Machine-learning estimates, not calculations

- C2/m CuAl(001) on I4mm Pb2ZrTiO6(110) [perovskite (100)]: ML-predicted r2SCAN+rVV10 (remark: this method failed a lab check: work of separation) ideal work of separation (W$_{sep}$) 2 J m-2
- PtTe$_{2}$ (0001)/UO$_{2}$F$_{2}$ (0001) junction: ML-predicted r2SCAN+rVV10 (remark: this method failed a lab check: work of separation) ideal work of separation (W$_{sep}$) 0.3 J m-2
- TiGa$_{3}$ (001)/Al (111) junction: ML-predicted r2SCAN+rVV10 ideal work of separation (W$_{sep}$) 2.5 J m-2
- BaAgSb (10-10)/CaS (100) junction: ML-predicted r2SCAN+rVV10 ideal work of separation (W$_{sep}$) 0.5 J m-2
- Bi$_{2}$In$_{4}$S$_{9}$ (001)/SrN$_{2}$O$_{6}$ (110) junction: ML-predicted r2SCAN+rVV10 ideal work of separation (W$_{sep}$) 0.4 J m-2
- Im-3m K(110) on Fd-3m La2Zr2O7(110): ML-predicted r2SCAN+rVV10 (remark: this method failed a lab check: work of separation) ideal work of separation (W$_{sep}$) 0.3 J m-2
- P-6m2 NbN(10-12) on Pmmn Ag3Sn(001): ML-predicted r2SCAN+rVV10 ideal work of separation (W$_{sep}$) 2.7 J m-2
- ScN (100)/V$_{2}$O$_{5}$ (001) junction: ML-predicted r2SCAN+rVV10 ideal work of separation (W$_{sep}$) 1.1 J m-2
- P6/mmm ThNi2(0001) on R-3m KTbS2(0001): ML-predicted r2SCAN+rVV10 (remark: this method failed a lab check: work of separation) ideal work of separation (W$_{sep}$) 0.5 J m-2
- Nb$_{5}$Ge$_{3}$ (110)/RuAl (100) junction: ML-predicted r2SCAN+rVV10 ideal work of separation (W$_{sep}$) 5.7 J m-2
- Na (110)/Cs$_{2}$S$_{3}$ (110) junction: ML-predicted r2SCAN+rVV10 (remark: this method failed a lab check: work of separation) ideal work of separation (W$_{sep}$) 0.5 J m-2
- P4/mmm TiAlN2(001) [rock salt (100)] on Fddd SrN6(011): ML-predicted r2SCAN+rVV10 (remark: this method failed a lab check: work of separation) ideal work of separation (W$_{sep}$) 1.1 J m-2
- Nb$_{3}$Si (100)/Ta$_{2}$N (10-10) junction: ML-predicted r2SCAN+rVV10 ideal work of separation (W$_{sep}$) 5.1 J m-2
- Cmcm ScGe(111) on P63/mmc WB2(0001): ML-predicted r2SCAN+rVV10 ideal work of separation (W$_{sep}$) 3.8 J m-2
- Ta$_{2}$N (0001)/CaZn$_{2}$As$_{2}$ (0001) junction: ML-predicted r2SCAN+rVV10 (remark: this method failed a lab check: work of separation) ideal work of separation (W$_{sep}$) 2.6 J m-2
- α-W (100)/Be (10-10) junction: ML-predicted r2SCAN+rVV10 ideal work of separation (W$_{sep}$) 4.7 J m-2